Estimated by a model fitted to DFT

Crystal & Theory & Remark & Work per unit area to separate the interface into two free surfaces [J/m2] \\
\hline
Pmmn CuTe(001) on Fm-3m Al(111) & ML-estimated r2SCAN+rVV10 & - & 0.43 \\
Co (0001) [P6$_3$/mmc] on top of Pb (100) [Fm-3m] & ML-estimated r2SCAN+rVV10 & - & 2.08 \\
Pm-3m HoHg(111) on F-43m CdTe(111)A & ML-estimated r2SCAN+rVV10 & this method failed a lab check: work of separation & 1.77 \\
Ti$_3$InN (100) [Pm-3m] on top of MoSi$_2$ (001) [I4/mmm] & ML-estimated r2SCAN+rVV10 & - & 3.35 \\
Sn (101) [I4$_1$/amd] on top of Al (110) [Fm-3m] & ML-estimated r2SCAN+rVV10 & - & 1.25 \\
ZrC (100) [Fm-3m] on top of KLaTe$_2$ (10-14) [R-3m] & ML-estimated r2SCAN+rVV10 & this method failed a lab check: work of separation & 0.6 \\
KAlF$_4$ (001) [P4/mbm] on top of Sr$_4$As$_2$O (001) [I4/mmm] & ML-estimated r2SCAN+rVV10 & - & 0.49 \\
SrCaSn (001) [Pnma] on top of ZrCl$_2$ (0001) [R3m] & ML-estimated r2SCAN+rVV10 & - & 0.26 \\
Pm-3m YMg(110) on Pm-3m Ti3AlC(100) & ML-estimated r2SCAN+rVV10 & - & 2.4 \\
Pmmn Cu3Sn(100) on Pnma ZrPtGe(101) & ML-estimated r2SCAN+rVV10 & - & 2.59 \\
Th (111) [Fm-3m] on top of PdTe (0001) [P6$_3$/mmc] & ML-estimated r2SCAN+rVV10 & - & 3.36 \\
Pnnm PtGe2(101) on Im-3m Fe(100) & ML-estimated r2SCAN+rVV10 & - & 3.45 \\
TaP (101) [I4$_1$md] on top of CdS (110) [F-43m] & ML-estimated r2SCAN+rVV10 & this method failed a lab check: work of separation & 1.71 \\
Pm-3m LaSn3(111) on P-6c2 BaTiSi3O9(0001) & ML-estimated r2SCAN+rVV10 & this method failed a lab check: work of separation & 1.41 \\
Fe (110) [Im-3m] on top of SrHfO$_3$ (001) [Pnma] & ML-estimated r2SCAN+rVV10 & this method failed a lab check: work of separation & 1.65 \\
GdScO$_3$ (100) [Pnma] on top of AlSb (110) [F-43m] & ML-estimated r2SCAN+rVV10 & - & 1.09 \\